Crystal & Theory & Remark & Static dielectric constant \\
\hline
amorphous La63Ir37 oxide & ML-r2SCAN & a learned potential made the glass & 21 \\
a-Si67C7H26 (at.%, mass density 1.937 g cm⁻³) & ML-r2SCAN & a learned potential made the glass & 12 \\
a-In8Ge41As16Se35 & ML-r2SCAN & a learned potential made the glass & 22 \\
a-Ga21Si29Te50 & ML-r2SCAN & a learned potential made the glass & 13 \\